Approximate values from a learned model for materials that may not exist.

ML-r²SCAN+rVV10 run on hexagonal Ba3Sb2As [P-62m], calculated at 300 K finished: lattice thermal conductivity (c) = 2.14 W/(m K)
ML-r2SCAN run on AgAuSc2O4 [P-6m2], at 300 K finished: lattice thermal conductivity (c) = 20.5 W/(m K)